Machine-learning estimates, not calculations

cubic NbIr3(110) on monoclinic BiO2(100)
functional: ML-r²SCAN+rVV10
remark: this method failed a lab check: work of separation
work of separation: 3.33 J/m²

tetragonal Ti5Si4(101) on tetragonal PtS(101)
functional: ML-r²SCAN+rVV10
remark: this method failed a lab check: work of separation
work of separation: 2.8 J/m²

tetragonal CuAlS2(110) on cubic GaSb(110)
functional: ML-r²SCAN+rVV10
work of separation: 0.45 J/m²

P6/mmm SrPd5(10-10) on P6/mmm LaZn5(11-21)
functional: ML-r²SCAN+rVV10
work of separation: 3.79 J/m²

cubic Co2MnGa(110) on tetragonal AuI(001)
functional: ML-r²SCAN+rVV10
remark: this method failed a lab check: work of separation
work of separation: 0.66 J/m²

P-62m TaN(11-20) on I4/mmm Sr2TiO4(001)
functional: ML-r²SCAN+rVV10
remark: this method failed a lab check: work of separation
work of separation: 0.8 J/m²

orthorhombic Pd3B(001) on tetragonal TiAl3(112)
functional: ML-r²SCAN+rVV10
work of separation: 3.56 J/m²

tetragonal GeO2(110) on cubic Mg2Si(110)
functional: ML-r²SCAN+rVV10
work of separation: 2.07 J/m²

hexagonal Pm(0001) on hexagonal Ru7B3(0001)
functional: ML-r²SCAN+rVV10
work of separation: 4.37 J/m²

cubic LiTl(111) on tetragonal TaO2(100)
functional: ML-r²SCAN+rVV10
work of separation: 1.01 J/m²

Pt(111)/IrO2(100) (rutile structure) interface
functional: ML-r²SCAN+rVV10
remark: this method has passed no lab check, and failed one on pairs that react
work of separation: 2.5 J/m²

tetragonal TaAs(103) on tetragonal InBi(001)
functional: ML-r²SCAN+rVV10
work of separation: 0.66 J/m²

hexagonal TaSi2(10-11) on hexagonal Cd(10-11)
functional: ML-r²SCAN+rVV10
work of separation: 1.84 J/m²

cubic ZrIr3(100) on tetragonal Cu2HgSiTe4(001)
functional: ML-r²SCAN+rVV10
remark: this method failed a lab check: work of separation
work of separation: 2.64 J/m²

rhombohedral Ti5Al2C3(0001) on cubic NaI(100)
functional: ML-r²SCAN+rVV10
remark: this method failed a lab check: work of separation
work of separation: 0.8 J/m²

orthorhombic PtGe(101) on hexagonal SrAgP(10-12)
functional: ML-r²SCAN+rVV10
remark: this method failed a lab check: work of separation
work of separation: 1.76 J/m²

rhombohedral UO2F2(0001) on rhombohedral Cs2O(0001)
functional: ML-r²SCAN+rVV10
work of separation: 0.77 J/m²

P63/mmc Be(0001) on I41/a SrMoO4(001)
functional: ML-r²SCAN+rVV10
remark: this method failed a lab check: work of separation
work of separation: 0.5 J/m²

rhombohedral Ba2PCl(10-14) on tetragonal Ba3In2O6(001)
functional: ML-r²SCAN+rVV10
work of separation: 0.71 J/m²

I-42d CuAlSe2(101) on R-3m RbDyO2(10-14)
functional: ML-r²SCAN+rVV10
work of separation: 0.69 J/m²

tetragonal Ta2Ni(110) on hexagonal Mg(0001)
functional: ML-r²SCAN+rVV10
work of separation: 2.89 J/m²

I4/mmm Bi2O2Se(103) on R-3m NaRhO2(10-14)
functional: ML-r²SCAN+rVV10
work of separation: 1.09 J/m²

cubic TmAu(111) on cubic LiTl(111)
functional: ML-r²SCAN+rVV10
work of separation: 2.1 J/m²

cubic LuMg(111) on cubic TiW(111) [bcc (111)]
functional: ML-r²SCAN+rVV10
work of separation: 3.52 J/m²

CuPd(110)/TiO2(001) (brookite structure) interface
functional: ML-r²SCAN+rVV10
remark: this method failed a lab check: a work of adhesion's change between two substrates
work of separation: 1.2 J/m²

trigonal Ni2In3(0001) on cubic TaN(100)
functional: ML-r²SCAN+rVV10
work of separation: 1.46 J/m²

hexagonal Nb3S4(10-10) on orthorhombic NbB(010)
functional: ML-r²SCAN+rVV10
work of separation: 3.02 J/m²

hexagonal NbGe2(0001) on tetragonal SnO2(101)
functional: ML-r²SCAN+rVV10
remark: this method failed a lab check: work of separation
work of separation: 2.18 J/m²

cubic RuAl(111) on orthorhombic CuSbS2(001)
functional: ML-r²SCAN+rVV10
remark: this method failed a lab check: work of separation
work of separation: 3.16 J/m²

Aem2 Ta3S2(010) on P63/mmc AuSn(10-10)
functional: ML-r²SCAN+rVV10
work of separation: 0.49 J/m²

Mg(0001)/La2SiO5(100) (X1 oxyorthosilicate structure) interface
functional: ML-r²SCAN+rVV10
remark: this method failed a lab check: a work of adhesion's change between two substrates
work of separation: 0.86 J/m²

hexagonal MgB2(10-11) on tetragonal RuO2(110)
functional: ML-r²SCAN+rVV10
work of separation: 3.09 J/m²